Predictions of a model fitted to DFT (not first-principles results):

We ran ML-r²SCAN+rVV10 with HSE06 band edges on the cubic SiC₂N₄(111)/hexagonal GaN(10-10) heterojunction and found that its VBM of SiC₂N₄ relative to GaN is -0.55 eV.
We ran ML-r²SCAN+rVV10 with HSE06 band edges on the monoclinic Sr₂B₂O₅(101)/SiO₂(001) (P4₁2₁2) heterojunction and found that its VBM of Sr₂B₂O₅ relative to SiO₂ is 1.66 eV.
When Fm-3m HfO2(111) on Fm-3m SnTe(100) is calculated with ML-r²SCAN+rVV10 with HSE06 band edges, the VBM of HfO₂ relative to SnTe is -3.96 eV.
We ran ML-r²SCAN+rVV10 with HSE06 band edges on the zircon-type GdVO₄(100)/rhombohedral AlF₃(0001) heterojunction, lattice match 2 (remark: 4f levels left out) and found that its VBM of GdVO₄ relative to AlF₃ is 2.79 eV.
We ran ML-r²SCAN+rVV10 with HSE06 band edges on the rhombohedral Cs₂O(10-14)/rhombohedral RbHoSe₂(10-11) heterojunction (remark: 4f levels left out) and found that its VBM of Cs₂O relative to RbHoSe₂ is 1.53 eV.
When the orthorhombic AgCuS(010)/tetragonal CuGaSe₂(110) heterojunction, lattice match 2 is calculated with ML-r²SCAN+rVV10 with HSE06 band edges, the VBM of AgCuS relative to CuGaSe₂ is 0.02 eV.
When the pyrite-type PtAs₂(110)/orthorhombic LiB₃O₅(100) heterojunction is calculated with ML-r²SCAN+rVV10 with HSE06 band edges, the VBM of PtAs₂ relative to LiB₃O₅ is 4.53 eV.
We ran ML-r²SCAN+rVV10 with HSE06 band edges on the hexagonal AlN(10-10)/tetragonal HfO₂(001) heterojunction, lattice match 2 and found that its VBM of AlN relative to HfO₂ is 1.89 eV.
When the monoclinic GeS₂(001)/triclinic HfZrO₄(110) [baddeleyite (110)] heterojunction is calculated with ML-r²SCAN+rVV10 with HSE06 band edges, the VBM of GeS₂ relative to HfZrO₄ is -0.16 eV.
When P42/nmc ZrO2(001) on Fm-3m LiCl(100) is calculated with ML-r²SCAN+rVV10 with HSE06 band edges, the VBM of ZrO₂ relative to LiCl is -0.46 eV.
We ran ML-r²SCAN+rVV10 with HSE06 band edges on the zinc-blende BeTe(111)B/cubic Si(111) heterojunction, lattice match 2 and found that its VBM of BeTe relative to Si is -0.50 eV.
We ran ML-r²SCAN+rVV10 with HSE06 band edges on the orthorhombic Ba₂ZnAs₂(010)/cubic RbCl(100) heterojunction and found that its VBM of Ba₂ZnAs₂ relative to RbCl is 4.56 eV.